Surrogate-model predictions

## PdGe (101)/NiFe2O4 (100) [spinel (110)] stack
ML-estimated r²SCAN+rVV10 results
remark: this method failed a lab check: work of separation
work of interfacial separation: 1.61 J/m2

## Pm-3n V3Ge(111) on P-3m1 CaI2(0001)
ML-estimated r²SCAN+rVV10 results
remark: this method failed a lab check: work of separation
work of interfacial separation: 0.43 J/m2

## Sc2C (0001)/TlBiS2 (10-14) stack
ML-estimated r²SCAN+rVV10 results
remark: this method failed a lab check: work of separation
work of interfacial separation: 3 J/m2

## AlInP2 (100) [zincblende (110)]/Mg2Ge (111) stack
ML-estimated r²SCAN+rVV10 results
work of interfacial separation: 0.88 J/m2

## AlAs (110)/K2SnCl6 (110) stack
ML-estimated r²SCAN+rVV10 results
work of interfacial separation: 0.33 J/m2

## I4/mmm ZrAl3(001) on R-3m Ba2NF(10-14)
ML-estimated r²SCAN+rVV10 results
remark: this method failed a lab check: work of separation
work of interfacial separation: 1.58 J/m2

## TiGa3 (112)/Mo2GaC (0001) stack
ML-estimated r²SCAN+rVV10 results
work of interfacial separation: 4.26 J/m2

## Si-terminated La2SiO5 (010) with a Ta (110) overlayer
ML-estimated r²SCAN+rVV10 results
remark: this method failed a lab check: a work of adhesion's change between two substrates
work of separation (WoS): 1.38 J/m2

## Ni3Sn4 (001)/Ta (100) stack
ML-estimated r²SCAN+rVV10 results
work of interfacial separation: 3.48 J/m2

## β-MoTe2 (001)/Ti5Al2C3 (0001) stack
ML-estimated r²SCAN+rVV10 results
work of interfacial separation: 2.29 J/m2

## In (101)/NdS (100) stack
ML-estimated r²SCAN+rVV10 results
work of interfacial separation: 1.01 J/m2

## PdTe (10-10)/Be (10-11) stack
ML-estimated r²SCAN+rVV10 results
work of interfacial separation: 1.72 J/m2